Learned estimates of DFT results (not simulated directly).

* K6Na3AlSb4 [P63/mmc], Sb vacancy, in the growth that favours it most: ML-r²SCAN+rVV10 with HSE06 band edges (remark: further charges may be stable) formation energy (E_F = E_g/2) 1.43 eV
* copper cadmium gallium telluride (CuCdGaTe₃) [Cm], Mg atom occupying a Cu lattice site, in the growth that favours it most: ML-r²SCAN+rVV10 with HSE06 band edges (remark: further charges may be stable) formation energy (E_F = E_g/2) 0.52 eV